Estimated by a model fitted to DFT

1. VP (101̄0) covered by ThIr₅ (0001): ML-r2SCAN+rVV10 work of separation 4.19 J/m²